These calculated values have been blurred a little, so none is exact.

Here the binding energy (N_{O} (q = +3) + V_{Ga} (q = +1) ⇌ (N_{O}-V_{Ga}) (q = +4), energy cost of separating the pair) for the N-vacancy pair (N_{O}–V_{Ga}) in beta-Ga₂O₃ (remark: N_O–v_Ga can rearrange into a lower defect; v_Ga(+1) can rearrange into a lower defect; the host may rearrange around v_Ga(+1); v_Ga can rearrange into a lower defect) is given by approximate PBE0 as about 6.85 eV.
Based on approximate r2SCAN, the binding energy (Ca_{Y} (q = -1) + V_{O} (q = +2) ⇌ (Ca_{Y}-V_{O}) (q = +1), energy cost of separating the pair) for the Ca-vacancy pair (Ca_{Y}–V_{O}) in cubic O₃Y₂ is estimated at 1.16 eV.
The predicted binding energy (Be_{Al} (q = -1) + Ca_{Al} (q = 0) ⇌ (Be_{Al}-Ca_{Al}) (q = -1), energy cost of separating the pair) for the Be-Ca pair (Be_{Al}–Ca_{Al}) in AlN, using approximate PBE0, is 0.71 eV.
For the Cl-Ga pair (Cl_{C}–Ga_{Si}) in 4H-CSi, the binding energy (Cl_{C} (q = +3) + Ga_{Si} (q = -1) ⇌ (Cl_{C}-Ga_{Si}) (q = +2), energy cost of separating the pair) expected from approximate HSE06 is 2.2 eV.
The binding energy (B_{Ga} (q = 0) + V_{Ga} (q = +1) ⇌ (B_{Ga}-V_{Ga}) (q = +1), energy cost of separating the pair) for the B-vacancy pair (B_{Ga}–V_{Ga}) in GaN (remark: B_Ga–v_Ga can rearrange into a lower defect), according to approximate HSE06, is about 0.5 eV.
Turning to the Mg-S pair (Mg_{Hf}–S_{O}) in m-HfO₂ (remark: Mg_Hf–S_O(+4) may not be converged), the approximate r2SCAN binding energy (Mg_{Hf} (q = 0) + S_{O} (q = +4) ⇌ (Mg_{Hf}-S_{O}) (q = +4), energy cost of separating the pair) amounts to about 4.35 eV.
Going by approximate HSE06, the binding energy (Ca_{Al} (q = -1) + Mg_{Al} (q = -1) ⇌ (Ca_{Al}-Mg_{Al}) (q = -2), energy cost of separating the pair) for the Ca-Mg pair (Ca_{Al}–Mg_{Al}) in corundum (Al₂O₃) should be -0.6 eV.
In this work, the binding energy (N_{O} (q = +7) + Sr_{La} (q = -1) ⇌ (N_{O}-Sr_{La}) (q = +6), energy cost of separating the pair) for the N-Sr pair (N_{O}–Sr_{La}) in hexagonal La₂O₃ (remark: N_O–Sr_La(+6) may not be converged; the host may rearrange around N_O(+7); N_O(+7) may not be converged) at the approximate r2SCAN level is about 0.94 eV.
Here the binding energy (Ta_{Hf} (q = 0) + Hᵢ (q = -1) ⇌ (Ta_{Hf}-Hᵢ) (q = -1), energy cost of separating the pair) for the Ta-H pair (Ta_{Hf}–Hᵢ) in polar orthorhombic HfO₂ (Pca2₁) is given by approximate HSE06 as about 0.6 eV.
For Hf on In's site next to Zr on In's site in bixbyite In2O3 (Ia-3), we find the approximate HSE06 binding energy (EF at midgap, energy cost of separating the pair) to be about 0.09 eV.
The binding energy (Cl_{O} (q = +1) + V_{O} (q = 0) ⇌ (Cl_{O}-V_{O}) (q = +1), energy cost of separating the pair) obtained with approximate r2SCAN for the Cl-vacancy pair (Cl_{O}–V_{O}) in corundum (Al₂O₃) is 0.1 eV.
Property: binding energy (Sr_{Hf} (q = 0) + Ta_{Hf} (q = +1) ⇌ (Sr_{Hf}-Ta_{Hf}) (q = +1), energy cost of separating the pair); system: the Sr-Ta pair (Sr_{Hf}–Ta_{Hf}) in HfO₄Zr (Pc, an ordered alloy) (remark: the host may rearrange around Sr_Hf–Ta_Hf(+1)); approximate HSE06 value: about 0.2 eV.
Result for the H-O pair (Hᵢ–Oᵢ) in monoclinic O₂Zr (P2₁/c), approximate HSE06 level, binding energy (Hᵢ (q = +1) + Oᵢ (q = +1) ⇌ (Hᵢ-Oᵢ) (q = +2), energy cost of separating the pair): -0.79 eV.
